Surrogate-model predictions

Formula, Functional, Remark, Result
Cr3C2(100) on a NiAl(110) substrate, ML-estimated r2SCAN+rVV10, -, ideal work of separation (W_sep) 3.72 J m⁻²
LaSb(100) on a LaRu2(111) substrate, ML-estimated r2SCAN+rVV10, -, ideal work of separation (W_sep) 1.49 J m⁻²
La(111) on Sr-ended SrZrO3(101) (orthorhombic perovskite structure), ML-estimated r2SCAN+rVV10, this method failed a lab check: a work of adhesion's change between two substrates, separation work 1.29 J m⁻²
V3Ge(111) on a Ca3GeO(110) substrate, ML-estimated r2SCAN+rVV10, this method failed a lab check: work of separation, ideal work of separation (W_sep) 2.18 J m⁻²